ML estimates for known or invented materials:

| crystal | theory | remark | E-modulus [GPa] |
|---|---|---|---|
| glassy Te-Sb-S-Ge (9 at.% Sb, 7 at.% S and 2 at.% Ge, balance Te) | ML-r2SCAN+rVV10 | a learned potential made the glass | 19.5 |
| glassy gallium tin tantalum oxide (Ga0.42Sn0.29Ta0.29O1.935) | ML-r2SCAN+rVV10 | a learned potential made the glass | 111 |
| glassy gallium zinc tin indium oxide (Ga0.59Zn0.18Sn0.13In0.1O1.475) | ML-r2SCAN+rVV10 | a learned potential made the glass | 115 |
| glassy gallium tin zinc oxide (Ga0.5Sn0.37Zn0.13O1.62) | ML-r2SCAN+rVV10 | a learned potential made the glass | 124 |
| glassy lanthanum tungsten niobium oxide (La0.54W0.29Nb0.17O2.105) | ML-r2SCAN+rVV10 | a learned potential made the glass | 62 |
| glassy NbGeHfON (21 at.% Nb, 9.6 at.% Ge, 5 at.% Hf, 29.6 at.% O and 34.8 at.% N) | ML-r2SCAN+rVV10 | a learned potential made the glass | 125 |
| amorphous Zr57Ga20B18Si5 | ML-r²SCAN | a learned potential made the glass; the modulus is about 15% above a fully relaxed glass's | 113 |
| melt-quenched amorphous Co-Ni-Ta (42 at.% Ni and 8 at.% Ta, balance Co) | ML-r²SCAN | a learned potential made the glass; the modulus is about 15% above a fully relaxed glass's | 151 |
| glassy indium tellurium gallium oxide (In0.69Te0.16Ga0.15O1.58) | ML-r2SCAN+rVV10 | a learned potential made the glass | 95 |
| amorphous Al93Ag7 oxynitride with 59% N | ML-r2SCAN+rVV10 | a learned potential made the glass | 195 |
| glassy Se-Si-S (27 at.% Si and 18 at.% S, balance Se) | ML-r2SCAN+rVV10 | a learned potential made the glass | 11.9 |
| glassy Sn-Te-In (43 at.% Te and 14 at.% In, balance Sn) | ML-r2SCAN+rVV10 | a learned potential made the glass | 29.6 |